Machine-learning estimates, not calculations

* NiAl(110)/β-gallia-type Al2O3(100) interface: ML-predicted r²SCAN+rVV10 (remark: this method failed a lab check: a work of adhesion's change between two substrates) work of separation 0.55 J/m²
* WTe2(001) on ZnSnSb2(101): ML-predicted r²SCAN+rVV10 (remark: this method failed a lab check: work of separation) work of separation 0.35 J/m²
* CaCN2(01-12) on PdS(101): ML-predicted r²SCAN+rVV10 work of separation 0.99 J/m²
* V3Sn(100) on NbSe2(0001): ML-predicted r²SCAN+rVV10 work of separation 2.03 J/m²
* Rh2P(100) on orthorhombic CaSnO3(010): ML-predicted r²SCAN+rVV10 (remark: this method failed a lab check: work of separation) work of separation 2.62 J/m²
* CoSi(111) on KCuO2(110): ML-predicted r²SCAN+rVV10 (remark: this method failed a lab check: work of separation) work of separation 1.4 J/m²
* Pnma SrRuO3(010) on P21/c XeF4(10-2): ML-predicted r²SCAN+rVV10 (remark: this method failed a lab check: work of separation) work of separation 1.87 J/m²
* TaN(10-10) (P-62m) on Ba2ZrS4(001): ML-predicted r²SCAN+rVV10 (remark: this method failed a lab check: work of separation) work of separation 2.36 J/m²
* Cmcm Nb2B3(111) on Fd-3m LiGa(111): ML-predicted r²SCAN+rVV10 work of separation 2.1 J/m²
* LiAlGe(110) on LaCuOSe(102): ML-predicted r²SCAN+rVV10 work of separation 1.01 J/m²
* C2/c SrAl4O7(001) on Pm-3m CsHgF3(110): ML-predicted r²SCAN+rVV10 work of separation 2.04 J/m²
* Pm-3m ThTe(111) on P-62m Pd2Si(0001): ML-predicted r²SCAN+rVV10 work of separation 3.03 J/m²
* Sn(110) on Cr2AlC(10-10): ML-predicted r²SCAN+rVV10 work of separation 1.79 J/m²
* Pm-3m ScRh3(111) on Pm-3m LaSn3(110): ML-predicted r²SCAN+rVV10 work of separation 2.81 J/m²
* Y2GeO5(20-1) on YVO4(100): ML-predicted r²SCAN+rVV10 work of separation 1.07 J/m²
* Nd2O3(0001) on monoclinic BiVO4(11-1): ML-predicted r²SCAN+rVV10 work of separation 0.99 J/m²
* P63/mmc Re(10-11) on R-3m NaLuS2(10-14): ML-predicted r²SCAN+rVV10 (remark: this method failed a lab check: work of separation) work of separation 1.43 J/m²
* Pm-3m RbCaF3(110) on F-43m AlSb(100): ML-predicted r²SCAN+rVV10 work of separation 0.72 J/m²
* MgPd(110) on PdCu3(111): ML-predicted r²SCAN+rVV10 work of separation 3.01 J/m²
* ErAs(100) on Sr3BiN(110): ML-predicted r²SCAN+rVV10 (remark: this method failed a lab check: work of separation) work of separation 0.62 J/m²
* AlN(11-20) on CsS(101): ML-predicted r²SCAN+rVV10 work of separation 0.64 J/m²
* Im-3m W(111) on P212121 BaSiO3(001): ML-predicted r²SCAN+rVV10 (remark: this method failed a lab check: work of separation) work of separation 1.17 J/m²
* NdScO3(100) on AlGaAs2(100) [zincblende (110)]: ML-predicted r²SCAN+rVV10 work of separation 1.91 J/m²
* Mo2B(001) on MgAg(111): ML-predicted r²SCAN+rVV10 work of separation 2.72 J/m²